Rough figures, taken from calculations and perturbed at random.

Approximate r2SCAN meta-GGA puts the trap level E_t − E_v (0/2-) for a vacancy of O next to a vacancy of Zr in ZrSiO4 (I41/amd) at 0.82 eV.
[approximate PBE0] The trap level E_t − E_v (2+/+) for antisite Si on the Hf sublattice adjacent to an Al-on-Si substitution in HfSiO4 (I41/amd) (remark: Al_Si–Si_Hf(+1) can rearrange into a lower defect; Al_Si–Si_Hf can rearrange into a lower defect; the host may rearrange around Al_Si–Si_Hf(+1); the host may rearrange around Al_Si–Si_Hf(+2)) is about 1.5 eV.
Question: For Be on Si's site next to Sc on Si's site in 4H-SiC (P63mc) (remark: Be_Si–Sc_Si can rearrange into a lower defect), what is the trap level E_t − E_v (-/2-) in approximate HSE06 hybrid DFT? Answer: 1.20 eV.
The approximate PBE0 result for the trap level E_t − E_v (3+/2+) of a native O interstitial adjacent to a Si-on-La substitution in A-La2O3 is 1.14 eV.
With the approximate HSE06 hybrid DFT functional, the acceptor ionization energy (0/-) for Ga on As's site next to Se on As's site in zinc-blende GaAs (F-43m) works out to about -0.32 eV.
The approximate HSE06 hybrid DFT trap level E_t − E_v (2+/0) for H in an interstitial position adjacent to a F-on-O substitution in beta-Ga2O3 is about 3.67 eV.
Q: What is the approximate PBE0 trap level E_t − E_v (+/0) for Zn on Y's site in cubic Y2O3 (Ia-3) (remark: the host may rearrange around Zn_Y(+1))? A: 1.00 eV.
According to approximate r2SCAN meta-GGA, the trap level E_t − E_v (+/0) for a Sn-on-In substitution adjacent to a N-on-O substitution in c-In2O3 equals 1.2 eV.
For a Si-on-Hf substitution in monoclinic HfO2 (P21/c), the trap level E_t − E_v (+/0) at the approximate HSE06 hybrid DFT level of theory is about 0.7 eV.
